Estimates, from a fitted model

Table. ML-estimated band gap [electron volts].
Ba3GeTe5, 0.99
Co1 Na1 O7 P2, 2.91
As3 Ca3 Ga1, 1.11
K3 Ta1 Te4, 1.87
Sr2InSbWSe7, 1.36
K0.94Cs0.06InSnSe4 (space group P21/c), 1.97
KDy0.1La0.9SiS4, 3.75
BaS0.7O0.3, 3.45
Ba2 S5 Zn1, 2.76
Na0.08K8.92Bi13S24, 1.32
BaLa2Te4, 1.48
Br2 O6 Zn1, 4.87
Mg0.25Zn0.75Cu2GeO4, 2.21
Ga3 S2 Se1, 2.40
As1 K1 Se3 Sr1, 1.96
Mn0.97Mg0.03F2, 9.44
Ga3 Lu1 S6, 2.95
Co1 O5 Sr2 Y1 (space group P2_1/c), 1.76
As1 Eu1 Li1, 0.87
Sb5ClO6.92Bi0.08, 2.96
CaY2S4 (space group Pnma), 2.97
Sr0.8Ca0.2ZnSeO, 3.06
Ag1 Co2 Cu1 S4 (space group I-4), 0.62
(NH4)2PdF4, 3.26
Ba2 Cu1 Mo1 O6, 2.03
In8Te12.33S2.67, 1.08
Ag1.94F0.06SnCl6 (space group Fm-3m), 3.29
Bi1 Rb1 Te2, 0.58
Se0.8Si0.2O2, 4.99
CsPb2Cl1.75Br3.25, 3.89
LaMn0.18Ga0.82O3, 2.76
Sn0.6Ta0.4O2, 3.54